Estimated by a model fitted to DFT

ScB2(10-11) (P6/mmm) deposited on SrGeTeO6(0001) (P312) / surrogate r2SCAN+rVV10 (remark: this method failed a lab check: work of separation) / work of interfacial separation: 0.7 J/m^2
PaAs2(001) (P4/nmm) deposited on RuS2(100) (Pa-3) / surrogate r2SCAN+rVV10 (remark: this method failed a lab check: work of separation) / work of interfacial separation: 1.99 J/m^2
LuVO4(110) (I41/amd) deposited on 4H SiC(10-10) / surrogate r2SCAN+rVV10 / work of interfacial separation: 2.14 J/m^2
La(100) (Fm-3m) deposited on VFeSb(100) (F-43m) / surrogate r2SCAN+rVV10 (remark: this method failed a lab check: work of separation) / work of interfacial separation: 2.67 J/m^2